Neural-network predictions (not calculations):

formula, space group, functional, bulk modulus −V(∂P/∂V) [GPa]
Ba5La5Se4S6, P-3, ML-r2SCAN, 57